Compound & Space group & System & Functional & Remark & (0/1+) donor level above the valence band [eV] \\
\hline
strontium oxide (SrO) & No. 194 & O vacancy defect & ML-HSE06 hybrid DFT & further charges may be stable & 3.6 \\
AsMgPSn & No. 24 & Fe at the Sn position & ML-r²SCAN+rVV10 with HSE06 band edges & further charges may be stable & 0.2 \\
barium tin oxide (Ba$_2$Sn$_3$O$_8$) & No. 12 & La at the Ba position & ML-HSE06 hybrid DFT & further charges may be stable & 3.9 \\
CsHS6 & P-1 & S vacancy & ML-r²SCAN+rVV10 with HSE06 band edges & further charges may be stable & 0.1 \\
C$_2$MgO$_6$Sr & No. 148 & Li at the Mg position & ML-r²SCAN with HSE06 band edges & further charges may be stable & 0.8 \\
strontium scandium sulfide (SrSc$_2$S$_4$) & No. 62 & Cl at the S position & ML-HSE06 hybrid DFT & further charges may be stable & 2.3 \\
CaAg4MgS4 & P-3m1 & S on Ag's site & ML-r²SCAN with HSE06 band edges & further charges may be stable & 0.5 \\
Li2HfWO6 & Pc & C on O's site & ML-HSE06 hybrid DFT & further charges may be stable & 3.4 \\
RuSbTe & P21/c & interstitial H & ML-HSE06 hybrid DFT & further charges may be stable & 0.9 \\
CaMgO$_4$ & No. 5 & O vacancy defect & ML-r²SCAN with HSE06 band edges & further charges may be stable & 1.0 \\
HfO2 & P21/c & Au on Hf's site & ML-r²SCAN with HSE06 band edges & further charges may be stable & 1.1 \\
MgCdSi2P4 & I-4 & Th on Cd's site & ML-HSE06 hybrid DFT & further charges may be stable & 2.0 \\
cubic AlN & No. 216 & Zr at the Al position & ML-HSE06 hybrid DFT & further charges may be stable & 4.3 \\
Ag$_2$BaMgO$_8$V$_2$ & No. 147 & Mo at the vanadium position & ML-HSE06 hybrid DFT & further charges may be stable & 3.4 \\
hafnium sulfide (HfS$_2$) & No. 166 & Fe at the Hf position & ML-r²SCAN+rVV10 with HSE06 band edges & further charges may be stable & 0.3 \\
La4Fe2O9 & P21/c & O vacancy & ML-DD-RSH-CAM & further charges may be stable & 4.6 \\
Cd$_2$Mg$_4$S$_5$Se & No. 156 & S-on-Se antisite & ML-HSE06 hybrid DFT & further charges may be stable & 0.0 \\
Ca6SnO8 & Fm-3m & Cl on O's site & ML-HSE06 hybrid DFT & further charges may be stable & 4.4 \\
barium zirconium oxide (BaZr$_2$O$_5$) & No. 63 & P at the O position & ML-HSE06 hybrid DFT & further charges may be stable & 2.9 \\
In$_2$O$_6$Te & No. 150 & Sn at the O position & ML-HSE06 hybrid DFT & further charges may be stable & 2.9 \\
cesium uranium oxide (Cs$_2$UO$_4$) & No. 139 & Ba at the Cs position & ML-HSE06 hybrid DFT & further charges may be stable & 2.8 \\
O$_5$SiSr$_3$ & No. 130 & O vacancy defect & ML-r²SCAN with HSE06 band edges & further charges may be stable & 4.4 \\
MoS$_7$TeZn$_2$ & No. 4 & Te vacancy defect & ML-HSE06 hybrid DFT & further charges may be stable & 0.6 \\
Ba2Zr7O16 & R-3 & Ce on Zr's site & ML-r²SCAN with HSE06 band edges & further charges may be stable & 0.9 \\
Hf(CN2)2 & P42/mnm & C vacancy & ML-HSE06 hybrid DFT & further charges may be stable & 1.7 \\
intermetallic LaMg$_3$Bi$_3$ & No. 148 & Zr at the La position & ML-HSE06 hybrid DFT & further charges may be stable & 0.5 \\
Ca2Hf7O16 & R-3 & Nb on Hf's site & ML-DD-RSH-CAM & further charges may be stable & 4.6 \\
Sr3Ti2O7 & I4/mmm & Pm on Sr's site & ML-HSE06 hybrid DFT & further charges may be stable; 4f levels left out & 3.5 \\
lithium indium sulfide (LiInS$_2$) & No. 166 & Pt at the Li position & ML-HSE06 hybrid DFT & further charges may be stable & 2.0 \\
AsGeSe & No. 12 & I at the Se position & ML-r²SCAN+rVV10 with HSE06 band edges & further charges may be stable & 0.7 \\
mercury cadmium selenide (HgCd$_2$Se$_3$) & No. 9 & Cd self-interstitial & ML-r²SCAN+rVV10 with HSE06 band edges & further charges may be stable & 0.9 \\
ordered ZnSe$_{0.25}$Te$_{0.75}$ & No. 215 & Te self-interstitial & ML-HSE06 hybrid DFT & further charges may be stable & 0.3 \\